{"formula": "bilayer HfNBr", "xc": "ML-r2SCAN+rVV10", "remark": "this method failed a lab check", "ideal work of separation [J m-2]": 0.254}
{"formula": "VSi2Br2 homobilayer", "xc": "ML-r2SCAN+rVV10", "remark": "this method failed a lab check", "ideal work of separation [J m-2]": 0.253}
{"formula": "As2O3 homobilayer", "xc": "ML-r2SCAN+rVV10", "remark": "this method failed a lab check", "ideal work of separation [J m-2]": 0.285}
{"formula": "bilayer CuSe2I", "xc": "ML-r2SCAN+rVV10", "remark": "this method failed a lab check", "ideal work of separation [J m-2]": 0.277}
{"formula": "GaI homobilayer", "xc": "ML-r2SCAN+rVV10", "remark": "this method failed a lab check", "ideal work of separation [J m-2]": 0.218}
{"formula": "Nb2PdTe6 homobilayer", "xc": "ML-r2SCAN+rVV10", "remark": "this method failed a lab check", "ideal work of separation [J m-2]": 0.360}
{"formula": "SnP homobilayer", "xc": "ML-r2SCAN+rVV10", "remark": "this method failed a lab check", "ideal work of separation [J m-2]": 0.364}
{"formula": "bilayer SrTeO3", "xc": "ML-r2SCAN+rVV10", "remark": "this method failed a lab check", "ideal work of separation [J m-2]": 0.360}
{"formula": "MoCu2Se4 homobilayer", "xc": "ML-r2SCAN+rVV10", "remark": "this method failed a lab check", "ideal work of separation [J m-2]": 0.316}
{"formula": "CdSeO3(H2O) homobilayer", "xc": "ML-r2SCAN+rVV10", "remark": "this method failed a lab check", "ideal work of separation [J m-2]": 0.256}
{"formula": "PdTe homobilayer", "xc": "ML-r2SCAN+rVV10", "remark": "this method failed a lab check", "ideal work of separation [J m-2]": 0.761}
{"formula": "bilayer ZrSeS", "xc": "ML-r2SCAN+rVV10", "remark": "this method failed a lab check", "ideal work of separation [J m-2]": 0.278}